Estimates, from a fitted model

# ML-estimated band gap [eV]; ML-estimated melting point T_m [K]; ML-estimated formation enthalpy [eV/atom]
Cs$_{3.6}$Rb$_{0.4}$CuSb$_2$Cl$_{12}$ = 1.2, 675, -1.55
KScTe2 = 1.7, 1449, -1.44
KInI4O12 = 4.2, 798, -0.73
hexagonal Zn$_2$S$_3$O$_8$ (P6$_3$mc, #186) = 5.2, 750, -1.50
Bi$_3$V$_2$NaTe$_{10}$ = 0.12, 886, -0.35
ScDyS$_3$ = 2.1, 1747, -2.27
Cu$_2$O$_4$Se$_{0.14}$S$_{0.86}$ = 3.2, 844, -1.07
Mg$_{0.12}$Zn$_{0.88}$O = 3.5, 2005, -1.95
RbCl$_{0.97}$Br$_{0.03}$ = 8.2, 963, -2.25
SrNi2Se0.2S2.8 (Cmcm) = 0.71, 1414, -1.07
As$_3$Ge$_3$Pt = 0.65, 1054, -0.30
ErAl$_3$S$_6$ = 3.1, 1459, -1.59
cubic BiCa$_3$P (Pm$\bar{3}$m, #221) = 0.9, 1715, -1.17
CsSe$_2$Y = 3.2, 1715, -2.01
In$_3$As$_{2.23}$P$_{0.77}$ = 0.59, 1183, -0.32
SrZnGeSe4 (Ama2) = 2.5, 1204, -1.06
HgH$_6$NBr$_2$C$_6$O = 2.5, 480, -0.16
rhombohedral YCsS$_2$ (R$\bar{3}$m, #166) = 3.9, 1887, -2.17
Sm2Si0.8Ge0.2TeO4 = 2.6, 1844, -3.11
Tm$_9$La$_{10}$Te$_{27}$ = 0.77, 1758, -1.68
orthorhombic CoMnO$_2$ (Pna2$_1$, #33) = 2.7, 1699, -1.64
Sm2Mn2Se2O3 = 1.5, 1868, -2.49
K2Zr(AsSe3)2 (P-3) = 1.4, 924, -0.90
Al0.43Ga0.57Sb = 1.1, 1014, -0.25
Cu$_{1.94}$Ca$_{0.06}$Ta$_4$O$_{11}$ = 2.7, 1815, -2.62
Rh$_{0.04}$Mn$_{0.96}$O = 3.6, 1951, -1.96
Ba0.54Ca0.46ZrO3 = 5.1, 2684, -3.68
Pb$_2$SbNbO$_6$ = 2.9, 1251, -1.87
Cs$_3$Bi$_{0.18}$Sb$_{1.82}$Br$_9$ = 2.5, 943, -1.31
Ba2GeSe3F2 = 2.3, 1253, -2.33
Nb$_2$Li$_2$BaO$_7$ = 3.4, 1579, -2.92
GaIn$_2$P$_3$ = 1.7, 1308, -0.40